Task: estimate the ML-r²SCAN+rVV10 result for amorphous titanium hafnium niobium oxide (Ti0.6Hf0.28Nb0.12O2.06) (remark: a learned potential made the glass).
Answer: formation energy -3.4 eV/atom

Q: What does ML-r²SCAN give for lanthanum copper magnesium selenide (LaCuMgSe3) [No. 11]?
A: The estimated band gap is 0.9 eV.

Task: estimate the ML model of a dielectric-dependent hybrid with spin–orbit coupling result for β-Al1.25In0.25Ga0.5O3/β-Al0.75In0.25GaO3 on β-Al0.5In0.25Ga1.25O3(−201) (remark: this method failed a lab check).
Answer: conduction band discontinuity ΔE_c (positive if higher in β-Al0.75In0.25GaO3) -0.2 eV

Q: What does ML-r²SCAN+rVV10 give for a-Hf30.4Lu5.6Al4O30N30 (remark: a learned potential made the glass)?
A: The formation energy is -2.7 eV/atom.